A fitted model's guesses for possibly hypothetical materials (not simulated directly).

We ran ML-r2SCAN+rVV10 on monoclinic LaTlP2Se6 (P2_1) and found that its hole effective mass m_p* is 1.16 m0.